Q: What does ML-r²SCAN give for non-crystalline SiYAlON (20.2 at.% Si, 11.6 at.% Y, 5.6 at.% Al, 55 at.% O and 7.5 at.% N) (remark: a learned potential made the glass)?
A: The predicted electronic band gap taking tail states into account is 3.97 eV.

Task: estimate the ML-r2SCAN+rVV10 with HSE06 band edges result for the PdS$_{2}$ monolayer/Ag(110) interface (remark: this method failed a lab check).
Answer: electron injection barrier 0.44 eV

Q: What does ML-r²SCAN give for the Ta$_{3}$Ni/amorphous Al$_{2}$O$_{3}$ interface (remark: a learned potential made the glass; this method failed a lab check)?
A: The effective work function is 3.92 eV.

Task: estimate the ML-r2SCAN+rVV10 result for CsNaPuS3 [Cmcm].
Answer: predicted VBM–CBM gap 0.61 eV